BaSr3Sc2O6F2 (Pc, no. 7) by ML-r²SCAN => mean electron effective mass 0.88 m_e
Na4Be3(PO4)3Br (P-43n, no. 218) by ML-r²SCAN => mean electron effective mass 0.52 m_e